Machine-learning estimates for known or invented materials (not simulated directly).

Al3Pd2Yb in Pm-3m, #221
functional: ML-DFT (r2SCAN)
enthalpy of formation: -0.83 eV atom⁻¹

Ag2Ta3 in C2/m, #12
functional: ML-DFT (r2SCAN)
bare plasma frequency ω_pl: 4.36 eV

Pd/ZnTe (110) stack
functional: ML-DFT (r2SCAN)
interfacial energy: -0.11 J m⁻²

CaLa2Ni12P9 in Cmmm
functional: ML-DFT (r2SCAN)
bare plasma frequency ω_pl: 3.15 eV